crystal	space group	theory	elastic constant C$_{44}$ [GPa]
Sr$_{2}$YPt$_{4}$In$_{3}$	No. 115	ML-DFT-r2SCAN	20.1
Sr$_{6}$SnAg$_{5}$	No. 71	ML-DFT-r2SCAN	17.8
Y$_{2}$Ni$_{2}$Ga$_{2}$O	No. 139	ML-DFT-r2SCAN	48.1
CaTiSi$_{3}$Bi$_{6}$O$_{18}$	No. 3	ML-DFT-r2SCAN	46.0
SrBe$_{2}$Bi$_{2}$	No. 139	ML-r2SCAN+rVV10	11.5
Ca$_{2}$In$_{4}$Ga$_{3}$Sn$_{5}$Au$_{9}$	No. 12	ML-DFT-r2SCAN	21.4
Hf$_{4}$Pt$_{7}$Sb$_{6}$	No. 229	ML-DFT-r2SCAN	31.0
C10H9CuN2O8	P-1	ML-DFT-r2SCAN	12.5
Ca$_{5}$Si	No. 65	ML-DFT-r2SCAN	20.2
Rh$_{8}$Si$_{2}$As	No. 12	ML-DFT-r2SCAN	98.1
Rh$_{2}$CuZr	No. 139	ML-DFT-r2SCAN	98.7
Sc$_{3}$MnO$_{6}$	No. 36	ML-r2SCAN+U	66.6
Ir$_{7}$Al$_{4}$Ge$_{6}$	No. 229	ML-DFT-r2SCAN	92.3
Ba2KO2Cl	R-3m	ML-DFT-r2SCAN	17.6
Y$_{15}$Al$_{15}$Zn$_{2}$Ga	No. 166	ML-DFT-r2SCAN	47.9
Ca$_{2}$AuPt	No. 225	ML-DFT-r2SCAN	28.2
LaSi$_{3}$As$_{5}$	No. 2	ML-r2SCAN+rVV10	35.8
CaBa$_{4}$Si$_{2}$	No. 65	ML-DFT-r2SCAN	8.4
CaEuSc2P4HO16	P-1	ML-DFT-r2SCAN	48.2
BaSr$_{3}$Zr$_{3}$Zn	No. 1	ML-DFT-r2SCAN	14.7
La$_{5}$Sc$_{4}$Pt$_{4}$	No. 87	ML-DFT-r2SCAN	16.0
Ti$_{4}$Ni$_{3}$Pd	No. 166	ML-DFT-r2SCAN	36.0
Y$_{2}$Ti$_{2}$In$_{2}$Ni	No. 12	ML-DFT-r2SCAN	51.6
La3Y2Sc3O12	Ia-3d	ML-DFT-r2SCAN	57.3